Rough figures, taken from calculations and perturbed at random

Q: What does approximate HSE06 give for the 1NN complex of the Al-on-B substitution with substitutional Al on the B site in bulk hexagonal BN (remark: Al_B–Al_B(-1) has rearranged away from the named sites)?
A: The reaction energy gain for Al_B(-1) + Al_B(0) → Al_B–Al_B(-1) is 0.93 eV.

Q: What does approximate HSE06 give for a vacancy of O next to interstitial H in rutile SnO2?
A: The binding energy (Fermi level at the valence band's top) is -0.69 eV.

Q: What does approximate HSE06 give for the nearest-neighbour pair of the O vacancy and Al substituting for Si in hafnon, HfSiO4?
A: The binding energy (positive if they attract) (Al_Si(-1) + v_O(-1) → Al_Si–v_O(-2)) is -0.73 eV.

Q: What does approximate HSE06 give for the 1NN complex of Si occupying one Ga site with a vacancy left by a missing Ga atom in 3C-GaP (remark: Si_Ga–v_Ga can rearrange into a lower defect; v_Ga can rearrange into a lower defect)?
A: The binding energy associated with Si_Ga(+1) + v_Ga(0) → Si_Ga–v_Ga(+1) is 0.07 eV.